A machine-learned model estimated all of the following values to approximate the stated functional; they are not calculations or measurements. Some random noise has been added.

For a system consisting of the Pd_i defect bound to a vacancy with four N on neighbouring lattice sites in diamond-cubic germanium (Fd-3m, #227) (remark: all defects neutral), the estimated HSE interstitial-to-cluster binding energy is about 1.01 eV.
As for the complex formed when Fe at an interstitial site joins the C4V cluster in diamond cubic Si (Fd-3m), the trapping energy (energy released when the neutral cluster binds one more neutral interstitial) with estimated HSE comes out at 1.0 eV.
Note on a Hf-for-Ge substitution paired with a Zn-for-Si substitution in zinc-blende Si0.5Ge0.5 (alloy in an ordered configuration): association energy (positive if bound) for neutral pair from neutral constituents with estimated HSE is 0.5 eV.
For the Pd interstitial bound to a single InV defect in Si-I, the capture energy (drop in energy on adding one neutral interstitial to the neutral cluster) at the estimated HSE level of theory is about 3.2 eV.
With the estimated HSE functional, the total complex binding energy (summed formation energies of the neutral constituents minus that of the neutral cluster) for a single CIn3V defect in Si works out to about 5.17 eV.
If you need the binding energy of the complex for neutral pair from neutral constituents (energy cost of separating the pair) for the Ta-F pair (Ta_i–F_Ge) in Ge, estimated HSE gives 2.67 eV.
Modelling the Li-Ta pair (Li_i–Ta_Ge) in zincblende Si0.5Ge0.5 (an ordered alloy) with estimated HSE, one finds that the E_bind for neutral defects (energy cost of separating the pair) is 0.5 eV.
